{"compound": "Ba3Pd4Sn4", "space_group": "C2/m", "method": "ML-r2SCAN meta-GGA", "electronic DOS at the Fermi energy [per eV per atom]": 0.548}
{"compound": "BaIrInGe", "space_group": "R3m", "method": "ML-r2SCAN meta-GGA", "electronic DOS at the Fermi energy [per eV per atom]": 0.546}
{"compound": "monoclinic La-Eu-Pd-Pt compound La₃Eu₅Pd₂Pt₂", "space_group": "P2₁", "method": "ML-r2SCAN meta-GGA", "electronic DOS at the Fermi energy [per eV per atom]": 0.87}
{"compound": "rhombohedral Be-Al-Ag-Pd compound Be₁₈Al₁₅Ag₂Pd", "space_group": "R3m", "method": "ML-r2SCAN meta-GGA", "electronic DOS at the Fermi energy [per eV per atom]": 0.187}